Estimates, from a fitted model

# ML-estimated band gap [electronvolts]; ML-estimated hardness [GPa]; ML-estimated polycrystalline bulk modulus [GPa]; ML-estimated shear modulus [GPa]
AgPN2 | 3.47 12.6 183 80
Na2Mo2Se2O11 | 3.47 2.54 40.0 20
Ti0.9384Sn0.0816S2 | 0.68 1.72 45.7 28
Na2CdGeS4 | 2.93 1.63 33.9 12
Na4B1.76Sm0.24O5 | 4.91 3.37 57 27
Cu2ZnSnS2.53Se1.47 | 1.32 2.87 67 27
Cs1.98Rb0.02MnCl4 | 5.05 0.55 18.0 9
RbSrBe2B2O6F (P63/m) | 7.02 6.1 67 41